Estimated by a model fitted to DFT

hexagonal WS2 (0001)/tetragonal CuGaS2 (103) junction
functional: ML-r2SCAN+rVV10
work of separation: 0.26 J/m²

cubic BeSe (110)/trigonal BaSb2O6 (10-12) junction
functional: ML-r2SCAN+rVV10
work of separation: 1.05 J/m²

tetragonal PbF4 (001)/cubic BeS (100) junction
functional: ML-r2SCAN+rVV10
work of separation: 1.63 J/m²

rhombohedral Pd20Te7 (01-12)/CrB-type NiB (111) junction
functional: ML-r2SCAN+rVV10
work of separation: 2.5 J/m²

orthorhombic RuSb2 (101)/tetragonal Y2Ge2O7 (001) junction
functional: ML-r2SCAN+rVV10
work of separation: 0.88 J/m²

TaN (10-10) (P-6m2)/orthorhombic BaZnOS (010) junction
functional: ML-r2SCAN+rVV10
remark: this method failed a lab check: work of separation
work of separation: 0.41 J/m²

Pm-3m Pd3Sn(111) on Im-3m Cr(111)
functional: ML-r2SCAN+rVV10
work of separation: 3.36 J/m²

monoclinic Pd7Se2 (100)/rhombohedral Al2O3 (01-12) junction
functional: ML-r2SCAN+rVV10
remark: this method failed a lab check: work of separation
work of separation: 1.12 J/m²

face-centered cubic Au (100)/hexagonal Pt2B (10-10) junction
functional: ML-r2SCAN+rVV10
work of separation: 2.64 J/m²

cubic HfN (100)/trigonal SrMg2As2 (0001) junction
functional: ML-r2SCAN+rVV10
remark: this method failed a lab check: work of separation
work of separation: 1 J/m²

β-Co (111)/hexagonal TiSe (10-10) junction
functional: ML-r2SCAN+rVV10
work of separation: 2.6 J/m²

Im-3m Mo(100) on P63/mmc Na3As(0001)
functional: ML-r2SCAN+rVV10
remark: this method failed a lab check: work of separation
work of separation: 1.65 J/m²

hexagonal Na3P (0001)/trigonal Ac2O3 (0001) junction
functional: ML-r2SCAN+rVV10
work of separation: 0.54 J/m²

P21/c MoO2(010) on P4/mmm MnPt(001)
functional: ML-r2SCAN+rVV10
work of separation: 2.49 J/m²

cubic TiC (100)/orthorhombic CaH2 (100) junction
functional: ML-r2SCAN+rVV10
remark: this method failed a lab check: work of separation
work of separation: 1.63 J/m²

tetragonal MgH2 (110)/tetragonal PbF4 (001) junction
functional: ML-r2SCAN+rVV10
work of separation: 3.66 J/m²

cubic NbN (100)/orthorhombic Na2PtO2 (011) junction
functional: ML-r2SCAN+rVV10
remark: this method failed a lab check: work of separation
work of separation: 0.8 J/m²

Al(111) on RhSi(001) (FeSi structure)
functional: ML-r2SCAN+rVV10
remark: this method has passed no lab check, and failed one on pairs that react
work of separation: 2.55 J/m²

orthorhombic SrCaSn (100)/orthorhombic Si2N2O (110) junction
functional: ML-r2SCAN+rVV10
work of separation: 2.27 J/m²

Im-3m Mo(100) on I4/m Nb4N5(001)
functional: ML-r2SCAN+rVV10
work of separation: 5.24 J/m²

Fm-3m Co2MnSi(211) on R-3c ScBO3(10-14)
functional: ML-r2SCAN+rVV10
remark: this method failed a lab check: work of separation
work of separation: 1.12 J/m²

face-centered cubic Pd (111)/rhombohedral GeSb2Te4 (0001) junction
functional: ML-r2SCAN+rVV10
remark: this method failed a lab check: work of separation
work of separation: 1.76 J/m²

orthorhombic perovskite SrRuO3 (010)/cubic CuBr (110) junction
functional: ML-r2SCAN+rVV10
remark: this method failed a lab check: work of separation
work of separation: 0.87 J/m²

orthorhombic BeSiN2 (010)/cubic Rb2Se (111) junction
functional: ML-r2SCAN+rVV10
work of separation: 0.39 J/m²